Ti3Ni4Si in Pmma
functional: ML-r²SCAN
root-mean-square Fermi velocity: 2.21 ×10⁵ m/s

Sc3CuSi2 in No. 62
functional: ML-r²SCAN+rVV10
root-mean-square Fermi velocity: 1.96 ×10⁵ m/s

Ti2Zn3Al3 in No. 47
functional: ML-r²SCAN
root-mean-square Fermi velocity: 5.78 ×10⁵ m/s

ZrMg2Ru2 in No. 139
functional: ML-r²SCAN
root-mean-square Fermi velocity: 4.96 ×10⁵ m/s